Please note that all values here are machine-learned estimates of the indicated method's results, not actual calculations or measurements. Some random noise has been added.

We consider the Cl_i defect at the plane of contact between Mo and Si(111) (remark: an idealized interface), for which the ML-estimated r2SCAN bulk-to-interface transfer energy (dopant energy at the best interface site minus that in the semiconductor) is about -1.4 eV.
As for the Er3Si5/Ge(001) interface with one S atom in place of a host Ge atom (remark: an idealized interface), the dopant segregation energy (best interface site relative to the semiconductor interior, negative if the interface is preferred) with ML-estimated r2SCAN comes out at -4.0 eV.
Result for an interface between ZrGe (FeB type) and Si(001) containing an extra W atom between lattice sites (remark: an idealized interface), ML-estimated r2SCAN level, segregation energy (dopant energy at the best interface site minus that inside the semiconductor): -2.88 eV.
Density functional theory with ML-estimated r2SCAN puts the interfacial segregation energy (energy at the preferred interface site, taking the semiconductor interior as zero) for one Li atom in an interstitial position in the interfacial region of YGa2 (relaxed from COD 1523117)/Si(001) (remark: an idealized interface) at -0.3 eV.
In this work, the bulk-to-interface segregation energy for the PtSn/Si(111) heterointerface hosting substitutional Sn (remark: an idealized interface) at the ML-estimated r2SCAN level is -0.40 eV.
The ML-estimated r2SCAN value of the segregation energy for Be on the Ge sublattice at the Sc (hcp)/Ge(001) interface (remark: an idealized interface) is -1.5 eV.
When an interstitial N atom sitting between the HfN film and the Si(110) surface (remark: an idealized interface) is treated with ML-estimated r2SCAN, the interfacial segregation energy is -2.2 eV.
In ML-estimated r2SCAN, the segregation energy associated with a single C atom replacing Ge at the NiAl (CsCl type)/Ge(110) interface (remark: an idealized interface) is -0.6 eV.
Based on ML-estimated r2SCAN, the best-site segregation energy (interface minus semiconductor interior) for a single Sb atom replacing Si where ZrRh3 (relaxed from COD 1539035) meets Si(001) (remark: an idealized interface) is estimated at about -1.0 eV.
Our ML-estimated r2SCAN estimate of the interface segregation energy for an extra Ti atom between lattice sites at an interface site in the NiP3 (relaxed from COD 1526484)/Si(110) stack (remark: an idealized interface) is about -2.0 eV.
Based on ML-estimated r2SCAN, the segregation energy (negative when the best interface site is more stable than a site inside the semiconductor) for the Hf interstitial at the boundary between Si(001) and a film of amorphous Mg0.8Al0.2O1.1 (remark: an idealized interface; a learned potential made the glass) is estimated at about -0.23 eV.
